largely disordered Zn on amorphous HfO2
functional: ML-r2SCAN
remark: a learned potential made the glass
rigid work of separation: 0.82 J/m²

Ba₂AlVO₆ (space group Cmc2₁, No. 36)
functional: ML-r2SCAN
high-frequency dielectric constant: 3.27

Mo₅Al₃ (space group I4/mcm, No. 140), (101) slab
functional: ML-LDA
specific surface energy: 2.73 J/m²

Hf14Mg3Ti7In7AgB32 (space group R3m)
functional: ML-r2SCAN
formation energy per atom: -0.86 eV per atom